Surrogate-model predictions

rutile (TiO<sub>2</sub>), Sr-for-Ti substitution complexed with a La-for-Ti substitution (SrTi–LaTi)
functional: ML-HSE
remark: shallow levels aren't counted
E(-/3-) - E<sub>VBM</sub>: 0.83 eV